These calculated values have been blurred a little, so none is exact.

The approximate r2SCAN+rVV10 with HSE06 band edges value of the electron barrier from the lower sheet into the upper for SnSe2 on antimonene (remark: unreliable, as it has next to no gap) is about -1.2 eV.
Our approximate r2SCAN+rVV10 with HSE06 band edges estimate of the conduction offset (film less substrate) for the cubic ScN(100)/trigonal BaMg2Bi2(10-11) interface is -1.27 eV.
Next is nitrogen diffusing interstitially in Al, where approximate r2SCAN meta-GGA puts the migration barrier (in all three dimensions) at about 0.80 eV.
Evaluating the electron barrier for the 1L MoS2/a-Nb0.7Mg0.3O2.05 interface (remark: a learned potential made the glass; this method failed its lab check) with approximate r2SCAN with hybrid band edges gives about 1.42 eV.
Entry for Al in hcp Co at 800 K: approximate r2SCAN meta-GGA free energy of segregation to grain boundaries = -0.33 eV.
Within approximate HSE06 hybrid DFT, the segregation energy (from the interior of In0.5Ga0.5P) for Sn in place of Ga or In at the interface of In0.5Ga0.5P on GaAs(001) (1.56×10¹⁴ per cm²) comes to about -0.08 eV.
Here the hole barrier from the first layer into the second for the junction between InP and InP1−xSbx (x = 0.125) grown on InP(001) is given by approximate HSE06+SOC as -0.2 eV.
Approximate PBE0 | Zn on Al's site next to interstitial H in wurtzite AlN (P63mc) | transition level above valence band (0/-2) | about 4.2 eV
Approximate r2SCAN+rVV10 with HSE06 band edges puts the valence offset (film less substrate) for the rhombohedral NaInSe2(01-12)/rhombohedral Sb2TeSe2(0001) interface at -0.9 eV.
For the activation energy of diffusion of molybdenum-vacancy-assisted migration of molybdenum-site nickel in Mo, approximate r2SCAN meta-GGA yields 4.54 eV.
If approximate r2SCAN meta-GGA is used for a defect pair of a fluorine atom occupying an oxygen lattice site and an indium atom occupying a hafnium lattice site in monoclinic HfO2, the resulting lowest energy found relative to the nearest pair (charge 0, 4.52 Å apart) is 0.42 eV.
For the tin interstitial at site 1 (2 Ti and 8 Si neighbours) in an amorphous Ti0.33Si0.67 contact layer on silicon (sample 1), we find the approximate HSE06+SOC segregation energy from the bulk to be about 1.20 eV.
Property: binding energy (positive if they attract) (between neutral defects); system: La on Hf's site next to a vacancy of O in HfSiO4 (I41/amd); approximate HSE06 hybrid DFT value: 3.44 eV.
